These calculated values have been blurred a little, so none is exact

We ran approximate HSE06 on a complex of Ca substituting for Hf and an interstitial Cu atom in monoclinic hafnium(IV) oxide and found that its binding energy Eb (Fermi level at the conduction band minimum, positive = bound) is -0.02 eV.